ML estimates (not first-principles results):

With ML-hybrid DFT (HSE06), we obtain for Sc<sub>2</sub>Be<sub>3</sub>In<sub>4</sub>Co<sub>6</sub>O<sub>21</sub> in P-42<sub>1</sub>m a predicted band gap of 3.53 eV.

With ML-DFT (r2SCAN), we obtain for cadmium selenide (000-1) covered by yttrium antimonide an interface energy of -0.94 J/m².

Calculations on a bromine substitutional on tellurium (Br(Te)) in Cd4TeSeS2 in I-42m with ML-hybrid DFT (HSE06) (remark: further charges may be stable) yield a transition level above valence band (+1/0) of 1.60 eV.

With ML-r²SCAN with hybrid band edges, we obtain for Ti<sub>0.6</sub>Ca<sub>0.4</sub>O<sub>1.6</sub> in contact with SiGe (remark: a learned potential made the glass; this method failed a lab check) an electron barrier of 1.19 eV.

With ML-DFT (r2SCAN), we obtain for the (001) surface of BaLaAlTiO6 in P4mm a surface energy of 1.27 J/m2.

With ML-hybrid DFT (HSE06), we obtain for RbHS<sub>2</sub>O<sub>7</sub> in P2<sub>1</sub>/c an electronic permittivity of 2.16.

With ML-DFT (r2SCAN), we obtain for CuScS<sub>2</sub> in P3m1 a shear modulus of 41.5 GPa.

Calculations on a substitutional Nb impurity at the Zr site in MgZrN<sub>2</sub> in R-3m (in the growth that favours it most) with ML-r²SCAN with HSE06 band edges (remark: further charges may be stable) yield a formation energy with Fermi level in mid gap of -0.16 eV.

With ML-DFT (r2SCAN), we obtain for Sr<sub>2</sub>BGaS<sub>5</sub> in Cmc2<sub>1</sub> an electronic permittivity of 5.08.

With ML-DFT (r2SCAN), we obtain for CaSb<sub>2</sub>O<sub>4</sub> in P4<sub>2</sub>/mbc (at 300 K) an isotopically pure lattice thermal conductivity of 2.67 W/(m K).

With ML-r²SCAN, quasi-harmonic to first order, we obtain for LaBeB<sub>3</sub>O<sub>7</sub> in Pc a mean linear thermal expansion at 300 K by r2SCAN of 6.1 10⁻⁶/K.

With ML-DFT (r2SCAN), we obtain for the (010) surface of FeBiO3 in Cc a surface energy of 0.84 J/m2.

With ML-DFT (r2SCAN), we obtain for Ti6Al3O2 in C2/m an energy of formation of -1.27 eV/atom.

Calculations on Cu<sub>2</sub>Cr<sub>3</sub>S<sub>5</sub> in P6/mmm with ML-DFT (r2SCAN) yield an energy of formation of -0.73 eV/atom.

With ML-hybrid DFT (HSE06), we obtain for the (11-20) surface plane of Fr<sub>3</sub>Cs<sub>3</sub>Nb<sub>2</sub>Cl<sub>16</sub> in P6<sub>3</sub>mc (from the bulk band edges) an ionization energy of 6.98 eV.

With ML-r²SCAN+rVV10, we obtain for pyrochlore bismuth platinate a bulk modulus of 201 GPa.